Learned estimates of DFT results for real and hypothetical materials (not calculations).

[ML-r2SCAN+rVV10] Fm-3m KF(100) on I-42d MgSiAs2(001) (remark: this method failed a lab check): work of separation = 0.2 J/m²
[ML-r2SCAN+rVV10] cubic LaZn (100)/orthorhombic CaBr₂ (110) interface (remark: this method failed a lab check): work of separation = 0.6 J/m²
[ML-r2SCAN+rVV10] fluorite-type NiSi₂ (111)/cubic LiZn (111) interface (remark: this method failed a lab check): work of separation = 1.7 J/m²
[ML-r2SCAN+rVV10] cubic Cu₃NbSe₄ (110)/cubic TiN (100) interface (remark: this method failed a lab check): work of separation = 0.9 J/m²